Estimated by a model fitted to DFT

cubic SrTl(111) grown on fcc Co(111)
functional: ML-r2SCAN+rVV10
ideal work of separation: 2.22 J m⁻²

fcc Al(110) grown on trigonal MgBr<sub>2</sub>(0001)
functional: ML-r2SCAN+rVV10
remark: this method failed a lab check: work of separation
ideal work of separation: 0.24 J m⁻²

Im-3m Mo(111) on R-3m Ti5Al2C3(0001)
functional: ML-r2SCAN+rVV10
ideal work of separation: 4.07 J m⁻²

pyrite-type PdAs<sub>2</sub>(110) grown on hexagonal Zr(0001)
functional: ML-r2SCAN+rVV10
ideal work of separation: 3.4 J m⁻²

CaFe2O4-type SrY<sub>2</sub>O<sub>4</sub>(001) grown on cubic SnTe(100)
functional: ML-r2SCAN+rVV10
ideal work of separation: 0.74 J m⁻²

P63/mmc Ru(10-10) on R-3m PdCoO2(01-12)
functional: ML-r2SCAN+rVV10
ideal work of separation: 3.15 J m⁻²

I4/mmm Ba3In2O6(001) on I-42m Cu2ZnSiTe4(001)
functional: ML-r2SCAN+rVV10
ideal work of separation: 0.75 J m⁻²

fcc Au(100) grown on orthorhombic MoO<sub>3</sub>(100)
functional: ML-r2SCAN+rVV10
remark: this method failed a lab check: work of separation
ideal work of separation: 0.47 J m⁻²

Pm-3m HoRh(110) on Fm-3m Na2S(110)
functional: ML-r2SCAN+rVV10
remark: this method failed a lab check: work of separation
ideal work of separation: 1.25 J m⁻²

Pnma Ru2Si(010) on P4/mbm RbAlF4(001)
functional: ML-r2SCAN+rVV10
remark: this method failed a lab check: work of separation
ideal work of separation: 0.21 J m⁻²

fcc Ni(111) grown on trigonal ZrTe<sub>2</sub>(0001)
functional: ML-r2SCAN+rVV10
ideal work of separation: 1.43 J m⁻²

hexagonal Zr<sub>5</sub>Ge<sub>3</sub>(10-10) grown on cubic Ca(110)
functional: ML-r2SCAN+rVV10
ideal work of separation: 1.76 J m⁻²

hcp Lu(0001) grown on hexagonal Ti<sub>5</sub>Si<sub>3</sub>(0001)
functional: ML-r2SCAN+rVV10
ideal work of separation: 3.02 J m⁻²

ZnAl2S4(100) deposited on K2PtCl4(001)
functional: ML-r2SCAN+rVV10
ideal work of separation: 0.28 J m⁻²

Fm-3m YH2(111) on Pm-3m TiTc(111)
functional: ML-r2SCAN+rVV10
ideal work of separation: 2.4 J m⁻²

Pnnm CrB4(100) on P21/c Co2Al9(001)
functional: ML-r2SCAN+rVV10
ideal work of separation: 4.68 J m⁻²